Estimates, from a fitted model

Each compound, then its ML-estimated elastic constant c44 [GPa]
Al2Zn3As4 36.3
Cs1.92Cu0.08TcF6 10.1
Ca0.12Mn2.43Al1.93Ga0.05Fe0.47Si3O12 (space group Ia-3d) 96
lead magnesium niobium oxide PbMg0.32Nb0.68O3 67
holmium iron oxide HoFeO4 74
Fe0.86Co0.14 (space group Fm-3m) 115
intermetallic Pt0.92Rh0.08 83
K0.96Ag0.04BrO3 12.3
intermetallic ErIn20Cr2 20.3
copper aluminum selenide Cu0.75Al1.25Se1.9 28.3
lithium rubidium chromium oxide LiRb3Cr2O8 12.3
nickel hydride Ni3H (space group Pm-3m) 100
SnNi2 45.8
BaNi2Al8.46S0.54 56